Estimates for ideal, clean interfaces

Task: estimate the ML-r²SCAN+rVV10 result for the cubic GaN(110)/cubic NaCl(110) interface.
Answer: work of separation (WoS) 0.7 J/m^2

Q: What does ML-r²SCAN+rVV10 give for the TaN(11-20) [P-62m]/cubic MgSe2(100) interface (remark: this method failed a lab check: work of separation)?
A: The work of separation (WoS) is 0.9 J/m^2.

Q: What does ML-r²SCAN+rVV10 give for Fm-3m YB12(110) on R-3c LaAlO3(10-14) (remark: this method failed a lab check: work of separation)?
A: The work of separation (WoS) is 2.4 J/m^2.

Q: What does ML-r²SCAN+rVV10 give for the D8m W5Si3(101)/cubic ZrRh3(111) interface?
A: The work of separation (WoS) is 5 J/m^2.

Task: estimate the ML-r²SCAN+rVV10 result for the B-ended MoB2(0001)–Pb(001) interface (remark: this method has passed no lab check, and failed one on pairs that react).
Answer: interfacial cleavage energy 1.4 J/m^2

Task: estimate the ML-r²SCAN+rVV10 result for the monoclinic TaSb2(20-1)/tetragonal GeO2(100) interface (remark: this method failed a lab check: work of separation).
Answer: work of separation (WoS) 0.3 J/m^2

Q: What does ML-r²SCAN+rVV10 give for the cubic TbHg(111)/cubic ScS(100) interface?
A: The work of separation (WoS) is 1.4 J/m^2.

Q: What does ML-r²SCAN+rVV10 give for the hexagonal TiB2(10-11)/hexagonal Zr(10-10) interface?
A: The work of separation (WoS) is 4.3 J/m^2.

Q: What does ML-r²SCAN+rVV10 give for Pnma IrGe(011) on P-421c Pd4Se(110)?
A: The work of separation (WoS) is 3.1 J/m^2.

Task: estimate the ML-r²SCAN+rVV10 result for P4132 Nb3Al2C(100) on Fm-3m Al(100).
Answer: work of separation (WoS) 3.3 J/m^2

Q: What does ML-r²SCAN+rVV10 give for the body-centered cubic Nb(110)/rhombohedral RbSmSe2(10-14) interface (remark: this method failed a lab check: work of separation)?
A: The work of separation (WoS) is 1.4 J/m^2.

Q: What does ML-r²SCAN+rVV10 give for the hexagonal Ru(0001)/B2 NdZn(110) interface?
A: The work of separation (WoS) is 3.5 J/m^2.